LaAg₃Pt in I4mm by ML-r²SCAN => interband ε2 (0.5 eV) 69